Estimates, from a fitted model

ML-estimated thermal conductivity κ [W m⁻¹ K⁻¹]:
SmPd4P2: 9
NbInP: 7.8
Ce2Ge3Ru2O13: 4.0
ZrIrBi: 6.5
BaVF7: 1.4
Ni0.8Sb0.2: 27
LiLa0.77Lu0.23F4: 3.4
Ce9Ni26Ge12: 7.4